compound, space group, case, method, remark, result
RhSc3Si3, Pnma, "neutral missing Sc atom, Sc-rich", ML-r2SCAN, -, E_f 3.40 eV
non-crystalline Ta0.73Ge0.27O1.467N0.599, -, -, ML-r²SCAN+rVV10, a learned potential made the glass, E 109 GPa
manganese(II) oxide, C2/c, substitutional N impurity at the O site, ML-r²SCAN with HSE06 band edges, further charges may be stable, acceptor ionization energy (−/0) 0.93 eV
La(001)/VSi-ended V3Si(001) interface, -, -, ML-r²SCAN+rVV10, this method failed a lab check, W_sep 2.77 J m⁻²
Pd17Zr2, R-3m, -, ML-r2SCAN, -, bulk modulus B 178 GPa
Mn2BeGeS4, I-4, -, "ML-r²SCAN, quasi-harmonic to first order", -, r2SCAN-calculated average linear thermal expansivity at T = 300 K 6.9 ×10⁻⁶ K⁻¹
Cs2SrS2, P21/c, -, ML-r²SCAN+rVV10, -, average electron effective mass 0.40 m_e
calcium sulfide(101) slab, P42/mmc, -, ML-r2SCAN, -, IP 4.91 eV
Si(110) with a TiAl3 overlayer, -, -, ML-r²SCAN with HSE06 band edges, this method failed a lab check, Φ_Bn 0.38 eV
Al6MnLu17O36, P1, 300 K, ML-r2SCAN, -, isotopically pure lattice thermal conductivity 5.8 W/(m K)
BeScCF, P63mc, -, ML-r2SCAN, -, predicted bandgap 1.62 eV
CaTaAsO6, I4/mmm, -, ML-r2SCAN, -, E_f -2.47 eV per atom